Estimates, from a fitted model

# ML-estimated formation enthalpy [eV/atom]; ML-estimated volume per atom [Å³ per atom]
NpSi₃ (Pm3̄m), -0.39, 16.6
calcium uranate, -3.4, 13.3
YPaS₄, -2.0, 22
Cs₂NaPuH₆, -0.42, 19.1
NpSbS, -1.4, 24
UGa4WO12, -2.4, 12.2
PoCl4, -0.77, 30
BaThF6 (R-3m), -4.3, 15.4
ThAlCo, -0.46, 19.4
UCe₂, -0.03, 28
neptunium pentachloride (P2₁/c), -1.8, 28
SrS₄U, -1.8, 24
Th5Si4, -0.77, 25
K6USb2O11, -2.3, 17.1
strontium plutonate, -3.4, 15.5
UV₂, -0.01, 17.0
At₂F, -0.55, 31
LiU₃IO₁₂, -2.7, 15.1
ThGe₀.₆Si₁.₄ (P6/mmm), -0.61, 21
LuU₂B (P6₂22), -0.23, 19.8
Pa2O5, -3.9, 13.6
NpF₂, -3.7, 15.3
K₄U₂V₂Cu₃O₁₆, -2.4, 15.4
La₀.₉₉₈Th₀.₀₀₂, -0.02, 38
ThCd₃, -0.21, 24
Cs₂Th₇, 0.05, 42
thorium ditelluride, -1.4, 31
ULi, 0.12, 22
PuMg2B10, -0.36, 9.6
ThIn2, -0.42, 27
U₂SbAs₅, -0.67, 22
Rb₂SnPo₃Cl₁₂, -1.2, 30